Rough figures, taken from calculations and perturbed at random.

Modelling interstitial calcium (Caᵢ) diffusion in θ-aluminum(III) oxide (C2/m, doubly positive) with approximate hybrid DFT (HSE06), one finds that the [0 1 0] migration barrier is 0.89 eV.
Our approximate DFT (r2SCAN) estimate of the [0 1 0] migration barrier for aluminum-vacancy-assisted migration of aluminum-site yttrium in θ-aluminum(III) oxide (C2/m, triply negative) is about 3.25 eV.
In the approximate DFT (r2SCAN) description of oxygen-vacancy-assisted migration of oxygen-site fluorine in tetragonal zirconium(IV) oxide (P4₂/nmc, triply positive) (remark: The guest and the vacancy have formal charges of one sign, so they may repel, and be kept together only by the definition), the migration energy for two-dimensional diffusion in the (0 0 1) plane is about 0.83 eV.
Here the migration energy for two-dimensional diffusion in the (0 0 1) plane for oxygen-vacancy-assisted migration of oxygen-site fluorine in tetragonal tin(II) oxide (P4/nmm, singly positive) is given by approximate DFT (r2SCAN) as about 2.01 eV.
Approximate DFT (r2SCAN) migration energy for two-dimensional diffusion in the (0 0 1) plane for interstitial zinc (Znᵢ) diffusion in wurtzite aluminium nitride (P6₃mc, doubly positive): about 0.87 eV.
In approximate DFT (r2SCAN), the [0 1 0] migration barrier associated with interstitial bromine (Brᵢ) diffusion in θ-aluminum(III) oxide (C2/m, singly positive) is about 0.4 eV.
According to approximate hybrid DFT (HSE06), the migration barrier for 3D diffusion for interstitial chlorine (Clᵢ) diffusion in zincblende boron monoarsenide (F4̄3m, singly negative) equals about 1.68 eV.
Evaluating the [0 1 0] migration barrier for interstitial palladium (Pdᵢ) diffusion in orthorhombic yttrium(III) fluoride (Pnma, net charge 0) with approximate DFT (r2SCAN) gives about 0.09 eV.
We consider carbon-vacancy-assisted migration of carbon-site antimony in diamond-cubic carbon (Fd3̄m, singly negative) (remark: r2SCAN's barrier changed by -0.91 eV from the smaller supercell to the larger, so it may not be converged in the cell's size), for which the approximate DFT (r2SCAN) migration barrier for 3D diffusion is 10.13 eV.
In this work, the [0 0 1] migration barrier for gallium-vacancy-assisted migration of gallium-site beryllium in β-gallium sesquioxide (C2/m, net charge -4) (remark: The guest and the vacancy have formal charges of one sign, so they may repel, and be kept together only by the definition) at the approximate DFT (r2SCAN) level is 2.01 eV.
As for As migration by the interstitial mechanism in WS2 (P63/mmc, bulk 2H, charge -1) (remark: In r2SCAN a form with the displaced host atom further from the guest, or the host further rearranged, lies up to 0.3 eV below the lowest compact form), the migration energy for two-dimensional diffusion in the (0 0 1) plane with approximate DFT (r2SCAN) comes out at about 0.63 eV.
Approximate hybrid DFT (HSE06) predicts the migration energy barrier E_mig (for transport at least along [1 0 1̄]) for interstitial aluminum (Alᵢ) diffusion in diamond-cubic elemental silicon (Fd3̄m, singly positive) to be 1.2 eV.
[approximate hybrid DFT (HSE06)] The migration barrier for 3D diffusion for C migration by the vacancy mechanism in GeO2 (P42/mnm, rutile, on O's site, paired with a vacancy of O, charge 0, unpaired electrons: 2) (remark: In HSE06 the form with 0 unpaired electrons is 0.08 eV lower, and its own barrier is 2.84 eV) is 2.58 eV.
Estimated migration barrier for 3D diffusion for sulfur-vacancy-assisted migration of sulfur-site nitrogen in zincblende zinc monosulfide (F4̄3m, singly negative) (remark: The lowest form's or the saddle's largest moves, in the smaller cell and then in HSE06, add up to over 0.8 Å, so HSE06's value is less sure) (approximate DFT (r2SCAN)): 3.39 eV.
For oxygen-vacancy-assisted migration of oxygen-site fluorine in bixbyite diindium trioxide (Ia3̄, triply positive) (remark: The guest and the vacancy have formal charges of one sign, so they may repel, and be kept together only by the definition), we find the approximate hybrid DFT (HSE06) migration barrier for 3D diffusion to be 1.13 eV.
Here the [0 0 1] migration barrier for interstitial cobalt (Coᵢ) diffusion in α-quartz germanium(IV) oxide (P3₁21, doubly positive, unpaired electrons: 3) is given by approximate DFT (r2SCAN) as 0.2 eV.
At the approximate DFT (r2SCAN) level, the migration barrier for 3D diffusion for interstitial magnesium (Mgᵢ) diffusion in ordered zincblende SiGe (F4̄3m, doubly positive) is about 0.94 eV.
When interstitial cobalt (Coᵢ) diffusion in zincblende zinc telluride (F4̄3m, singly positive, unpaired electrons: 2) (remark: The search reached its limit of time before it had tried every likely hop, so a lower path is likelier than usual) is treated with approximate hybrid DFT (HSE06), the migration barrier for 3D diffusion is about 0.02 eV.
